# Learned estimates of DFT results for known or invented materials (not simulated directly)

## C5H3ClCuNSe (No. 14), (10-1) face, from the bulk band edges
ML-HSE06 hybrid DFT results
E_vac − E_VBM: 5.11 eV

## ordered Sr0.8Ba0.2Te (No. 139), (001) face, from the bulk band edges
ML-HSE06 hybrid DFT results
E_vac − E_VBM: 4.79 eV

## CdBeGe2P4 (No. 82), (100) face, from the bulk band edges
ML-HSE06 hybrid DFT results
E_vac − E_VBM: 5.48 eV

## C14H8AgSi5 (No. 15), (110) face, from the bulk band edges
ML-HSE06 hybrid DFT results
E_vac − E_VBM: 5.50 eV

## Ni6Ta2Li3Cs3O14 (No. 146), (11-20) face, from the bulk band edges
ML-HSE06 hybrid DFT results
E_vac − E_VBM: 4.98 eV

## barium yttrium tungsten oxide (Ba3Y2WO9) (No. 164), (10-11) face, from the bulk band edges
ML-HSE06 hybrid DFT results
E_vac − E_VBM: 5.10 eV

## C9H15NO8 (No. 4), (101) face, from the bulk band edges
ML-r2SCAN meta-GGA results
E_vac − E_VBM: 6.47 eV

## yttrium beryllium indium sulfide (Y3BeInS7) (No. 173), (12-30) face, from the bulk band edges
ML-HSE06 hybrid DFT results
E_vac − E_VBM: 6.43 eV

## TiSi2O6 (Pbcn), (010) surface, from the bulk band edges
ML-HSE06 hybrid DFT results
E_vac − E_VBM: 9.24 eV

## zinc telluride (No. 186), (10-10) face, from the bulk band edges
ML-HSE06 hybrid DFT results
E_vac − E_VBM: 5.63 eV

## TeSnO3 (C2/c), (110) surface, from the bulk band edges
ML-HSE06 hybrid DFT results
E_vac − E_VBM: 5.69 eV

## thallium bismuth disulfide (No. 166), (01-12) face, from the bulk band edges
ML-r2SCAN meta-GGA results
E_vac − E_VBM: 4.76 eV

## stannous sulfide (No. 43), (100) face, from the bulk band edges
ML-HSE06 hybrid DFT results
E_vac − E_VBM: 4.79 eV

## rubidium potassium copper arsenide (RbK4CuAs2) (No. 194), (20-21) face, from the bulk band edges
ML-HSE06 hybrid DFT results
E_vac − E_VBM: 2.15 eV

## Ag5PO4S (No. 129), (101) face, from the bulk band edges
ML-HSE06 hybrid DFT results
E_vac − E_VBM: 6.06 eV

## Tl3B3Se10 (P-1), (011) surface, from the bulk band edges
ML-r2SCAN meta-GGA results
E_vac − E_VBM: 5.01 eV

## cesium nickel oxide (Cs3NiO3) (No. 2), (110) face, from the bulk band edges
ML-r2SCAN+U results
E_vac − E_VBM: 2.78 eV

## Tl2GeAs2S6 (No. 147), (0001) face, from the bulk band edges
ML-HSE06 hybrid DFT results
E_vac − E_VBM: 5.41 eV

## cadmium orthovanadate (No. 12), (001) face, from the bulk band edges
ML-r2SCAN meta-GGA results
E_vac − E_VBM: 6.76 eV

## beryllium aluminum nitride (Be3Al2N4) (No. 36), (130) face, from the bulk band edges
ML-r2SCAN meta-GGA results
E_vac − E_VBM: 5.47 eV

## scandium calcium platinum oxide (Sc2CaPtO6) (No. 14), (001) face, from the bulk band edges
ML-r2SCAN meta-GGA results
E_vac − E_VBM: 4.09 eV

## cesium hydride (CsH4) (No. 14), (100) face, from the bulk band edges
ML-HSE06 hybrid DFT results
E_vac − E_VBM: 5.47 eV

## RbInTe (Pnma), (101) surface, from the bulk band edges
ML-HSE06 hybrid DFT results
E_vac − E_VBM: 3.35 eV

## calcium tin sulfide (Ca3SnS4) (No. 221), (100) face, from the bulk band edges
ML-r2SCAN meta-GGA results
E_vac − E_VBM: 3.41 eV